Surrogate-model predictions

| Compound | Method | Remark | Ideal work of separation (W_sep) [J m⁻²] |
|---|---|---|---|
| tetragonal MoO2(100) on a trigonal BaMg2Bi2(0001) substrate | ML-estimated r2SCAN+rVV10 | this method failed a lab check: work of separation | 0.95 |
| Pm-3m YB6(110) on P213 RuSi(110) | ML-estimated r2SCAN+rVV10 | this method failed a lab check: work of separation | 2.96 |
| cubic LiZn(111) on a hexagonal Nb5N6(0001) substrate | ML-estimated r2SCAN+rVV10 | - | 2.67 |
| Fm-3m Co(100) on P63/mcm Ti5Si3(10-10) | ML-estimated r2SCAN+rVV10 | - | 5.24 |
| rhombohedral Ti2O3(0001) on a hexagonal NiAs(10-10) substrate | ML-estimated r2SCAN+rVV10 | - | 1.85 |
| body-centered tetragonal In(001) on an orthorhombic SrRuO3(010) substrate | ML-estimated r2SCAN+rVV10 | - | 1.68 |
| orthorhombic Cu2GeTe3(121) on a hexagonal Co(0001) substrate | ML-estimated r2SCAN+rVV10 | - | 1.97 |
| cubic CoAl(110) on an orthorhombic Ag2GeS3(100) substrate | ML-estimated r2SCAN+rVV10 | this method failed a lab check: work of separation | 1.58 |
| hexagonal HfB2(11-20) on a fcc Rh(100) substrate | ML-estimated r2SCAN+rVV10 | - | 5.4 |
| cubic ScPd3(111) on a rhombohedral Ni3S2(10-11) substrate | ML-estimated r2SCAN+rVV10 | - | 2.22 |
| cubic ZrN(100) on a cubic Ar(100) substrate | ML-estimated r2SCAN+rVV10 | this method failed a lab check: work of separation | 0.19 |
| FeB-type ZrGe(001) on an orthorhombic NiSi(001) substrate | ML-estimated r2SCAN+rVV10 | - | 2.42 |